monolayer GaS on graphite was studied in ML-r²SCAN+rVV10, where its ideal work of separation (unrelaxed) equals 0.28 J m-2.